Neural-network predictions (not calculations):

## Os (10-10)/1L-phosphorene contact
ML-r²SCAN+rVV10 results
rigid work of separation: 5.0 J/m²

## Ag (110)/1L-SnSe<sub>2</sub> contact
ML-r²SCAN+rVV10 results
rigid work of separation: 1.1 J/m²

## PdTe<sub>2</sub>/1L-WSi<sub>2</sub>N<sub>4</sub> contact
ML-r²SCAN+rVV10 results
rigid work of separation: 0.3 J/m²

## monolayer ZrS2 on Ag(110)
ML-r²SCAN+rVV10 results
rigid work of separation: 0.9 J/m²

## WSi<sub>2</sub> (110)/1L-MoS<sub>2</sub> contact
ML-r²SCAN+rVV10 results
rigid work of separation: 0.9 J/m²

## monolayer ZrS3 on IrO2(110)
ML-r²SCAN+rVV10 results
rigid work of separation: 0.8 J/m²

## Ni (100)/1L-α-In<sub>2</sub>Se<sub>3</sub> (octahedral In down) contact
ML-r²SCAN+rVV10 results
rigid work of separation: 4.3 J/m²

## Ni (111)/1L-MoS<sub>2</sub> contact
ML-r²SCAN+rVV10 results
rigid work of separation: 1.5 J/m²

## Ir (111)/1L-SnSe contact
ML-r²SCAN+rVV10 results
rigid work of separation: 1.8 J/m²

## TiSe<sub>2</sub>/1L-BiOCl contact
ML-r²SCAN+rVV10 results
rigid work of separation: 0.2 J/m²

## graphite/1L-SnO contact
ML-r²SCAN+rVV10 results
rigid work of separation: 0.2 J/m²

## Re (0001)/1L-WSi<sub>2</sub>N<sub>4</sub> contact
ML-r²SCAN+rVV10 results
rigid work of separation: 0.5 J/m²

## Ru (10-10)/1L-h-BN contact
ML-r²SCAN+rVV10 results
rigid work of separation: 0.7 J/m²

## ZrSiSe/1L-MoSSe (S side down) contact
ML-r²SCAN+rVV10 results
rigid work of separation: 0.3 J/m²

## W (100)/1L-MoS<sub>2</sub> contact
ML-r²SCAN+rVV10 results
rigid work of separation: 2.8 J/m²

## TaN (110)/1L-ZrNCl contact
ML-r²SCAN+rVV10 results
rigid work of separation: 1.6 J/m²